Values estimated by a neural network for real and hypothetical materials

## crystalline Ag3Ti on amorphous ZrO2 with 7 O/nm² between them
ML-r2SCAN meta-GGA results
remark: a learned potential made the glass
unrelaxed work of separation: 3.93 J/m²

## PtTa on an a-ZrO2 substrate, with 7 interfacial O atoms per nm²
ML-r2SCAN meta-GGA results
remark: a learned potential made the glass
unrelaxed work of separation: 3.37 J/m²

## Be3Cd on an a-SiO2 substrate
ML-r2SCAN meta-GGA results
remark: a learned potential made the glass
unrelaxed work of separation: 1.05 J/m²

## AgW on amorphous SiO2
ML-r2SCAN meta-GGA results
remark: a learned potential made the glass
unrelaxed work of separation: 0.37 J/m²

## CoY on an a-HfSiO4 substrate
ML-r2SCAN meta-GGA results
remark: a learned potential made the glass
unrelaxed work of separation: 2.26 J/m²

## crystalline ScVN2 on an a-ZrO2 substrate
ML-r2SCAN meta-GGA results
remark: a learned potential made the glass
unrelaxed work of separation: 2.07 J/m²

## BeY3 on an a-HfO2 substrate
ML-r2SCAN meta-GGA results
remark: a learned potential made the glass
unrelaxed work of separation: 3.89 J/m²

## Zn on an a-Al2O3 substrate, with 2 interfacial O atoms per nm²
ML-r2SCAN meta-GGA results
remark: a learned potential made the glass
unrelaxed work of separation: 1.82 J/m²

## PtV on an a-HfSiO4 substrate
ML-r2SCAN meta-GGA results
remark: a learned potential made the glass
unrelaxed work of separation: 1.56 J/m²

## Ca3Zn on an a-ZrO2 substrate
ML-r2SCAN meta-GGA results
remark: a learned potential made the glass
unrelaxed work of separation: 3.35 J/m²

## crystalline WYC2 on an a-ZrO2 substrate, with 7 interfacial O atoms per nm²
ML-r2SCAN meta-GGA results
remark: a learned potential made the glass
unrelaxed work of separation: 3.17 J/m²

## Nb3Pd on an a-ZrO2 substrate
ML-r2SCAN meta-GGA results
remark: a learned potential made the glass
unrelaxed work of separation: 2.93 J/m²